compound, space group, case, functional, ionisation energy [eV]
GeMoO5, Pnma, "(010) surface, from the bulk band edges", ML-HSE06, 9.80
(110)-oriented sillenite-type Bi12TiO20 surface, -, from the bulk band edges, ML-HSE06, 6.08